Surrogate-model predictions

Compound  Symmetry  Case  Method  Migration barrier [eV]
zinc-blende InP  F-43m  helium diffusing interstitially, net charge 0  estimated DFT-r2SCAN  0.78
3C-SiC  F-43m  vacancy-mediated sulfur diffusion on the carbon sublattice, singly positive  ML-estimated DFT-r2SCAN  4.69
fcc Ir  Fm-3m  vacancy-mediated fluorine diffusion on the iridium sublattice  ML-predicted DFT-r2SCAN  1.41
rhombohedral LiTaO3  R3c  strontium diffusing interstitially, doubly positive  ML-estimated DFT-r2SCAN  2.05